- amorphous Si59Y31Ti10 oxynitride with 36% N: ML-r2SCAN (remark: a learned potential made the glass) energy of formation per atom -2.5 eV/atom
- a-Se0.63Ge0.17As0.14Ga0.06: ML-r²SCAN+D3 (remark: a learned potential made the glass) energy of formation per atom -0.2 eV/atom
- amorphous Si53Lu47 oxide: ML-r2SCAN (remark: a learned potential made the glass) energy of formation per atom -3.1 eV/atom
- a-Mg0.45La0.42Si0.13O1.34: ML-r2SCAN (remark: a learned potential made the glass) energy of formation per atom -3.2 eV/atom
- amorphous Ge31Ga9Al11Te40Se9: ML-r²SCAN+D3 (remark: a learned potential made the glass) energy of formation per atom -0.2 eV/atom
- amorphous Ge66Y28Sr6 oxynitride with 35% N: ML-r2SCAN (remark: a learned potential made the glass) energy of formation per atom -2.0 eV/atom
- a-Se0.69Ge0.16Sb0.15: ML-r²SCAN+D3 (remark: a learned potential made the glass) energy of formation per atom -0.1 eV/atom
- a-Ge0.93Mg0.07O1.93: ML-r2SCAN (remark: a learned potential made the glass) energy of formation per atom -2.1 eV/atom
- amorphous Mg58Si27Sc15 oxide: ML-r2SCAN (remark: a learned potential made the glass) energy of formation per atom -3.0 eV/atom
- amorphous Ge42Ta38Al20 oxynitride with 7% N: ML-r2SCAN (remark: a learned potential made the glass) energy of formation per atom -2.5 eV/atom
- a-Mg0.47Si0.25Al0.17Ta0.11O1.5: ML-r2SCAN (remark: a learned potential made the glass) energy of formation per atom -3.0 eV/atom
- amorphous Ag47Si35Ti9La9 oxide: ML-r2SCAN (remark: a learned potential made the glass) energy of formation per atom -2.4 eV/atom
- a-Se0.45Ge0.37P0.18: ML-r²SCAN+D3 (remark: a learned potential made the glass) energy of formation per atom -0.1 eV/atom
- amorphous As15Se85: ML-r²SCAN+D3 (remark: a learned potential made the glass) energy of formation per atom 0.1 eV/atom
- amorphous Sb60Mg24Y16 oxide: ML-r2SCAN (remark: a learned potential made the glass) energy of formation per atom -2.3 eV/atom
- amorphous Si78La14Ti8 oxynitride with 20% N: ML-r2SCAN (remark: a learned potential made the glass) energy of formation per atom -2.6 eV/atom
- amorphous Al56Mg34Sr6Ga4 oxide: ML-r2SCAN (remark: a learned potential made the glass) energy of formation per atom -3.0 eV/atom
- amorphous silicon yttrium lanthanum oxynitride (Y/(Si+Y+La) = 0.4, La/(Si+Y+La) = 0.18, N/(N+O) = 0.23): ML-r2SCAN (remark: a learned potential made the glass) energy of formation per atom -3.0 eV/atom
- amorphous Ga17Ge6S33Se44: ML-r²SCAN+D3 (remark: a learned potential made the glass) energy of formation per atom -0.2 eV/atom
- amorphous yttrium silicon magnesium oxynitride (Si/(Y+Si+Mg) = 0.29, Mg/(Y+Si+Mg) = 0.22, N/(N+O) = 0.23): ML-r2SCAN (remark: a learned potential made the glass) energy of formation per atom -2.9 eV/atom
- amorphous tellurium aluminum oxynitride (Al/(Te+Al) = 0.06, N/(N+O) = 0.19): ML-r2SCAN (remark: a learned potential made the glass) energy of formation per atom -1.3 eV/atom
- a-Al$_{0.69}$Si$_{0.25}$Sr$_{0.06}$O$_x$: ML-r2SCAN (remark: a learned potential made the glass) energy of formation per atom -3.1 eV/atom
- amorphous Mg50Si50 oxynitride with 23% N: ML-r2SCAN (remark: a learned potential made the glass) energy of formation per atom -2.5 eV/atom
- amorphous Ge26Al32Ga15Se27: ML-r²SCAN+D3 (remark: a learned potential made the glass) energy of formation per atom -0.5 eV/atom